Machine-learning estimates, not calculations

{"compound": "BN", "space_group": "F-43m", "system": "interstitial Lu atom, q = +3, zinc-blende", "method": "ML-estimated HSE06", "migration barrier [eV]": 2.64}
{"compound": "tetragonal SrTiO3", "system": "complex of a gallium atom occupying an oxygen site and a Ta_Ti substitution", "method": "surrogate HSE06", "remark": "shallow levels aren't counted", "depth of the +2/+1 level below the CBM [eV]": 1.08}
{"compound": "diamond", "system": "diffusing W interstitials in charge state +2", "method": "ML-estimated r2SCAN", "hopping barrier for long-range diffusion [eV]": 3.94}
{"compound": "Ge", "space_group": "Fd-3m", "system": "Hf on interstitial sites [0], diamond-cubic", "method": "ML-r2SCAN", "migration barrier [eV]": 1.72}
{"compound": "monoclinic ZrO2", "system": "nearest-neighbor pair of Ti in place of one Zr atom and S in place of one O atom", "method": "ML-estimated HSE06", "remark": "shallow levels aren't counted", "thermodynamic +2/0 level above the valence band [eV]": 2.02}
{"compound": "bixbyite Sc2O3", "system": "nearest-neighbor pair of a Fe atom at an interstitial site and Fe substituting for Sc", "method": "ML-HSE06", "binding energy of the -3 complex [eV]": 0.79}
{"compound": "SiO2", "system": "F interstitial with charge +1, α-quartz", "method": "estimated HSE06", "migration energy [eV]": 1.58}
{"compound": "silicon", "system": "substitutional W on the Si sublattice diffusing with a Si vacancy, q = -1", "method": "ML-r2SCAN", "energy barrier for diffusion (excluding formation) [eV]": 1.93}